Predictions of a model fitted to DFT for real and hypothetical materials.

ML-r2SCANh predicts that Na3Y4AgO8 (P-1, triclinic) has an ε_s of 15.3.

ML-HSE06 + SOC gives Si0.8125Ge0.1875/Si0.0625Ge0.9375 on Ge(001) (remark: this method failed a lab check) a valence band step from the second layer to the first layer of -0.39 eV.

ML-DFT-HSE06 predicts that Pr7BiNb8O32 (C2) (remark: 4f levels left out) has an estimated band gap of 4.78 eV.

ML-DFT-HSE06 predicts that PbAu7TcSb7F48 (P1, triclinic) has an estimated band gap of 2.57 eV.

ML-DFT-r2SCAN gives Cd15PdO8Te8 (C2) a formation energy from the elements of -0.75 eV/atom.

ML-DFT-r2SCAN gives the Cu2As–AlN(000-1) interface an interfacial energy γ of 1.66 J/m^2.

ML-HSE06 + SOC gives the In0.625Al0.375As–In0.1875Al0.8125As0.5Sb0.5 heterointerface on a (001) InAs substrate (remark: this method failed a lab check) a valence band step from the second layer to the first layer of -0.13 eV.

ML-r2SCANh predicts that Be3ZnSi4As2P6 (Pccm, orthorhombic) has a high-frequency dielectric constant of 8.9.

ML-HSE06 on a learned potential's paths gives migration of the Cl vacancy in La3Si2O8Cl (C2/c, monoclinic) (ion charge: -1, path: the easiest) a barrier height for migration of 0.83 eV.

ML-DFT-r2SCAN predicts that Y3Pr2Al3O12 (P3_121, trigonal) (remark: without LO-TO splitting) has a highest optical phonon frequency at Γ of 800 cm⁻¹.

ML-r2SCAN+rVV10 with HSE06 band edges gives the Fm-3m TiC(100)/Pna2_1 BeSiN2(010) contact (remark: this method failed a lab check) a Schottky barrier height for electrons of 3.81 eV.

ML-DFT-r2SCAN gives ZrTi2Zn (Immm) a modulus of elasticity in shear of 52 GPa.

ML-DFT-r2SCAN gives Au2ON2F (Cmmm) a modulus of elasticity in shear of 9.8 GPa.

ML-r2SCAN+rVV10 gives C2/c LaNbO4(010)/Fd-3m Ge(110) (remark: this method failed a lab check) an ideal work of separation (W_sep) of 0.69 J/m^2.

ML-DFT-HSE06 predicts that the P vacancy in Be2Si2Sb3P (C2, monoclinic) (remark: further charges may be stable) has a donor level (1+/0) above E_v of 0.46 eV.

ML-r2SCAN+rVV10 predicts that the (111) surface plane of SnIrSi (Pnma, orthorhombic) has a workfunction of 4.58 eV.